Machine-learning estimates, not calculations

cubic LuPd(110)/orthorhombic Hf3AlN(001) junction | estimated r2SCAN+rVV10 | work of separation (WoS): 2.7 J/m^2